Surrogate-model predictions

1. 2H-AlN, C_Al-P_N complex: surrogate HSE06 (remark: shallow levels aren't counted) ε(+4/+3) − E_V 0.26 eV
2. anatase (TiO2), nearest-neighbor pair of Na replacing a Ti atom and an Al atom occupying a Ti site: ML-HSE06 (remark: shallow levels aren't counted) 0/-1 ionization level above the VBM 1.18 eV